Calculated results with some random noise added

Crystal & Space group & Case & Theory & Remark & Result \\
\hline
Y2O3 & - & Hf_i^+4, bixbyite & approximate r2SCAN & r2SCAN's barrier changed by -0.49 eV from the smaller supercell to the larger, so it may not be converged in the cell's size; In r2SCAN a form with the displaced host atom further from the guest, or the host further rearranged, lies up to 0.4 eV below the lowest compact form & long-range migration barrier (in all three dimensions) 1.82 eV \\
Cu2O & - & B_int [+1], cuprite & approximate r2SCAN & The r2SCAN search in the smaller supercell gave a path whose top lies 0.4 eV above this path's highest saddle in that same cell; At the lowest form or the saddle a carrier is only weakly bound, and spreads over much of the supercell; The lowest form's or the saddle's largest moves, in the smaller cell and then in HSE06, add up to over 0.8 Å, so HSE06's value is less sure & long-range migration barrier (in all three dimensions) 1.27 eV \\
Al & Fm-3m & interstitial H atoms, fcc & approximate r2SCAN & - & hopping barrier for long-range diffusion (in all three dimensions) 0.18 eV \\
MgO & - & Br interstitial carrying total charge +1, rock-salt & approximate HSE06 & The lowest form's or the saddle's largest moves, in the smaller cell and then in HSE06, add up to over 0.8 Å, so HSE06's value is less sure & kinetic barrier to long-range diffusion (in all three dimensions) 2.24 eV \\
In2O3 & - & Si atom at an interstitial site carrying total charge +4, bixbyite & approximate HSE06 & - & activation energy for migration (in all three dimensions) 3.08 eV \\
fluorite CaF2 & - & Na on interstitial sites, q = +1 & approximate HSE06 & - & activation energy for migration (in all three dimensions) 2.7 eV \\
Ir & - & Cr_Ir–V_Ir pair, fcc & approximate r2SCAN & - & long-range migration barrier (in all three dimensions) 2.16 eV \\
SiC & F-43m & -1 state of Sn(Si) diffusing via V(Si), 3C, unpaired electrons: 1 & approximate HSE06 & The final single points moved r2SCAN's barrier by -0.13 eV, so it depends on the k-points, or on which electronic state a run finds; At the lowest form or the saddle a carrier is only weakly bound, and spreads over much of the supercell & hopping barrier for long-range diffusion (in all three dimensions) 4.49 eV \\